Surrogate-model predictions

Within estimated r2SCAN+rVV10, Zn(0001) deposited on B-terminated MgB2(0001) (aluminium diboride structure) (remark: this method has passed no lab check, and failed one on pairs that react) is found to have a work of separation of 2.81 J/m².
rock-salt NbN(100)/hexagonal CrSb(10-10) was studied in estimated r2SCAN+rVV10, where its work of separation equals 0.87 J/m².